Machine-learning estimates, not calculations

## P-4m2 CdZnTe2(112) [zincblende (110)] grown on Fm-3m RbI(110)
ML-predicted r²SCAN+rVV10 results
work of interfacial separation: 0.21 J m⁻²

## P-31c Ti3O(0001) grown on R-3m Ti8C5(01-12)
ML-predicted r²SCAN+rVV10 results
work of interfacial separation: 3.72 J m⁻²

## Pnma MoGe2(001) grown on P6_3/mmc Ho(0001)
ML-predicted r²SCAN+rVV10 results
work of interfacial separation: 3.7 J m⁻²

## Pm-3m TlBr(110) grown on P6_3/mmc AgAlO2(10-10)
ML-predicted r²SCAN+rVV10 results
work of interfacial separation: 0.58 J m⁻²